Throughout this document, values are a machine-learned model's estimates of what the named functional would produce, not calculations or measurements. Some random noise has been added.

In this work, the relaxed work of separation (impurity left on the energetically preferred surface) for Cd(0001) bonded to Al-terminated 211 MAX-type Ti₂AlN(0001) with 7.5e14 atoms/cm² of phosphorus in between (remark: this method has passed no lab check, and failed one on pairs that react) at the surrogate r2SCAN+rVV10 level is 0.83 J m⁻².
Within the surrogate r2SCAN approximation, the relaxed film-substrate work of separation for Au(111) bonded to MnP-type PdSi(111) with 9.0e14 atoms/cm² of oxygen in between (remark: not checked against measurements) takes the value 0.36 J m⁻².
If you need the relaxed adhesion energy (work per area to split the interface, minimized over which surface keeps the impurity) for Ba(110)/CuAl2-type Ta₂Si(112) with a sheet density of 7.6e14 boron atoms per cm² between film and substrate (remark: this method has passed no lab check, and failed one on pairs that react), surrogate r2SCAN+rVV10 gives 2.43 J m⁻².
Next is the interface between Nb(110) and HfO₂(101) (tetragonal zirconia type) containing 1/3 ML of chlorine (remark: not checked against measurements), where surrogate r2SCAN puts the relaxed work of adhesion at about 0.3 J m⁻².
Evaluating the work of separation after relaxation for the CoAl(110)/Hf-terminated aluminium diboride-type HfB₂(0001) junction incorporating 4.7 atoms/nm² of hydrogen (remark: this method has passed no lab check, and failed one on pairs that react) with surrogate r2SCAN+rVV10 gives 3.56 J m⁻².
The surrogate r2SCAN+rVV10 prediction for the relaxed work of separation of Sn(100) on B-terminated aluminium diboride-type HfB₂(0001) with oxygen impurities at 6.9e14 cm⁻² between them (remark: this method has passed no lab check, and failed one on pairs that react) is about 1.4 J m⁻².
Turning to the Fe(110)/Co2Si-type Ni₂Si(210) boundary decorated with 1/3 ML of chromium (remark: this method has passed no lab check, and failed one on pairs that react), the surrogate r2SCAN+rVV10 impurity-modified work of separation amounts to 4.2 J m⁻².
Surrogate r2SCAN | the W(110)-on-rock salt-type ZrC(001) interface carrying carbon at a dose of 2.3e14 cm^-2 (remark: not checked against measurements) | film-substrate work of separation (including relaxation, with the impurity remaining on the surface where it is more stable) | 3.49 J m⁻²
Turning to In(101) on N-terminated TaN(0001) (tungsten carbide type) with an amount of aluminum equivalent to 1 ML trapped beneath the film (remark: this method has passed no lab check, and failed one on pairs that react), the surrogate r2SCAN+rVV10 impurity-modified work of separation amounts to about 2.1 J m⁻².
